Surrogate-model predictions

crystal; case; method; remark; CBM-referenced depth of ε(-1/-2) [eV]
4H-SiC; Be on the Si site paired with S at a Si site; surrogate HSE06; shallow levels aren't counted; 0.06